Estimates, from a fitted model

# ML-estimated θ_D [K]; ML-estimated Young's modulus [GPa]; ML-estimated volume per atom V₀ [Å³]
NdHfNb | 180 72 24.4
Sr0.34Sn0.8Se0.2S0.66 | 226 53 26.6
PrNi4B | 396 175 12.96
CeBi2Pt | 171 81 26.2
Nb3Co | 399 234 16.14
Sr2NiTe0.1W0.9O6 | 412 167 12.24
PrMn6Ge6 | 455 204 15.14
Ni21SnTe20 | 251 93 18.81